Surrogate-model predictions

Task: estimate the ML-predicted r2SCAN+rVV10 result for hexagonal Zr5Si3(10-10)/tetragonal ZnF2(100) (remark: this method failed a lab check: work of separation).
Answer: interface separation energy 2.9 J/m²

Task: estimate the ML-predicted r2SCAN+rVV10 result for orthorhombic AlInN2(100) [wurtzite (11-20)]/cubic CsF(110).
Answer: interface separation energy 0.9 J/m²

Task: estimate the ML-predicted r2SCAN+rVV10 result for β-W(100)/tetragonal MnIr(112).
Answer: interface separation energy 5.1 J/m²

Q: What does ML-predicted r2SCAN+rVV10 give for B2 PrMg(100)/cubic Cu3Au(110)?
A: The interface separation energy is 2.7 J/m².

Task: estimate the ML-predicted r2SCAN+rVV10 result for L12 NbIr3(111)/hexagonal Hf(0001).
Answer: interface separation energy 5.5 J/m²

Q: What does ML-predicted r2SCAN+rVV10 give for cubic NiAl(110)/L21 Co2FeAl(110)?
A: The interface separation energy is 4.6 J/m².

Task: estimate the ML-predicted r2SCAN+rVV10 result for Fm-3m Rh(100) on Pm-3m CsBr(100) (remark: this method failed a lab check: work of separation).
Answer: interface separation energy 0.8 J/m²

Q: What does ML-predicted r2SCAN+rVV10 give for I41/amd Mo2N(001) on Pbcn Rh2S3(100) (remark: this method failed a lab check: work of separation)?
A: The interface separation energy is 2.4 J/m².

Task: estimate the ML-predicted r2SCAN+rVV10 result for A15 Cr3Si(100)/tetragonal Ba2Nb5O9(001).
Answer: interface separation energy 2 J/m²

Q: What does ML-predicted r2SCAN+rVV10 give for Pm-3m CsAu(110) on Pnma SrZrO3(001)?
A: The interface separation energy is 0.9 J/m².

Task: estimate the ML-predicted r2SCAN+rVV10 result for orthorhombic Pd3S(001)/monoclinic Pd5B2(100).
Answer: interface separation energy 2.9 J/m²

Task: estimate the ML-predicted r2SCAN+rVV10 result for Im-3m Mo(110) on Fm-3m TaC(100).
Answer: interface separation energy 3.8 J/m²